Task: estimate the ML-r²SCAN result for Pt3Os/amorphous HfO2 (remark: a learned potential made the glass).
Answer: work of separation with slabs frozen at the interface geometry 1.60 J m-2

Q: What does ML-r²SCAN give for crystalline Zr3Lu/amorphous HfSiO4, with 2 O/nm² at the interface (remark: a learned potential made the glass)?
A: The work of separation with slabs frozen at the interface geometry is 2.99 J m-2.

Task: estimate the ML-r²SCAN result for ScCr/amorphous ZrO2 (remark: a learned potential made the glass).
Answer: work of separation with slabs frozen at the interface geometry 4.38 J m-2

Q: What does ML-r²SCAN give for Cd3Ga/amorphous HfO2 (remark: a learned potential made the glass)?
A: The work of separation with slabs frozen at the interface geometry is 0.62 J m-2.

Task: estimate the ML-r²SCAN result for Mn3Au/amorphous Al2O3 (remark: a learned potential made the glass).
Answer: work of separation with slabs frozen at the interface geometry 1.06 J m-2

Q: What does ML-r²SCAN give for CuSi/amorphous Al2O3 (remark: a learned potential made the glass)?
A: The work of separation with slabs frozen at the interface geometry is 1.20 J m-2.

Q: What does ML-r²SCAN give for largely disordered MgV/amorphous ZrO2, with 7 O/nm² at the interface (remark: a learned potential made the glass)?
A: The work of separation with slabs frozen at the interface geometry is 3.29 J m-2.

Q: What does ML-r²SCAN give for La3Cd on amorphous Al2O3 (remark: a learned potential made the glass)?
A: The work of separation with slabs frozen at the interface geometry is 2.92 J m-2.

Q: What does ML-r²SCAN give for crystalline WZr/amorphous HfSiO4 (remark: a learned potential made the glass)?
A: The work of separation with slabs frozen at the interface geometry is 2.81 J m-2.

Q: What does ML-r²SCAN give for Ca3Be/amorphous HfSiO4 (remark: a learned potential made the glass)?
A: The work of separation with slabs frozen at the interface geometry is 2.81 J m-2.

Q: What does ML-r²SCAN give for crystalline Nb3ZrN4/amorphous ZrO2 (remark: a learned potential made the glass)?
A: The work of separation with slabs frozen at the interface geometry is 2.32 J m-2.

Q: What does ML-r²SCAN give for Ba3Rh on amorphous SiO2 (remark: a learned potential made the glass)?
A: The work of separation with slabs frozen at the interface geometry is 2.38 J m-2.